| Formula | Symmetry | Case | Method | Result |
|---|---|---|---|---|
| YSc2AlC(111) surface | No. 123 | - | ML-RPBE | Ead of N using RPBE -2.09 eV |
| In3Ir2Tl(001) surface | No. 123 | - | an ML model of the study of adsorption in HSE06 (starting from r2SCAN+rVV10's structures) | adsorption energy E_ads of CO calculated with the HSE06 hybrid functional -0.15 eV |
| Fe3SiSn2(0001) surface | No. 191 | - | ML-r²SCAN | ΔE_N2* (r2SCAN) -0.65 eV |
| AgPt | R-3m | (01-18) surface | ML-RPBE | Ead of H using RPBE -0.37 eV |